{"formula": "hexagonal KCdP (potassium cadmium phosphide)", "sg": "P6₃/mmc", "xc": "ML-r2SCAN + SOC", "valence spin splitting [meV]": 0.00}